Estimates for ideal, clean interfaces

Compound  Functional  Remark  Interfacial work of separation [J/m^2]
Ti(10-11) on K3Sb(0001)  estimated r²SCAN+rVV10  this method failed a lab check: work of separation  0.9